Output of a DFT surrogate for possibly hypothetical materials

Ca3NiPtO6 (R-3c) was studied in ML-DFT-HSE06, where its estimated band gap equals 4.24 eV.
ordered GaSb$_{0.25}$P$_{0.75}$ (No. 121) was studied in ML-DFT-HSE06, where its estimated band gap equals 1.70 eV.
Within ML-RPBE, the (112) face of O5 Ru1 Sc6 Ta1 (No. 123) is found to have an adsorption energy of N by RPBE of -2.06 eV.
Au3 K1 S1 Se1 (No. 156) was studied in ML-r²SCAN+rVV10, where its static permittivity equals 9.4.
glassy Ge$_8$Si$_{12}$S$_{80}$ was studied in ML-r²SCAN+D3 (remark: a learned potential made the glass), where its formation energy equals -0.26 eV/atom.
Within ML-r²SCAN+rVV10, ordered Rb$_{0.5}$K$_{2.5}$As (No. 156) is found to have a bulk modulus of 13.3 GPa.
Within ML-DFT-r2SCAN, crystalline Hf3ScN4 on amorphous Al2O3 (remark: a learned potential made the glass) is found to have a unrelaxed work of separation of 1.21 J/m².
Within ML-r²SCAN+rVV10 with HSE06 band edges, a rhombohedral Sb(01$\bar{1}$5) contact to cubic MgS(100) (remark: this method failed a lab check) is found to have an electron barrier of 2.19 eV.